Estimates, from a fitted model

Columns: ML-estimated Young modulus [GPa]; ML-estimated compression modulus [gigapascals]
Ta<sub>5.7</sub>Ti<sub>2.3</sub>O<sub>0.02</sub> | 130 160
Cd<sub>0.05</sub>Zn<sub>0.95</sub>S | 85 76
MoCaF<sub>6</sub> | 34.9 18.2
Zr<sub>0.57</sub>Nb<sub>0.43</sub>C | 462 249
Tb2Ti2S7 | 102 88
PrFO | 153 122
PdRb<sub>2</sub>Te<sub>2</sub>S<sub>4</sub> (C2/m) | 24.5 19.3
HfB<sub>0.0376</sub>C<sub>0.9024</sub> | 438 241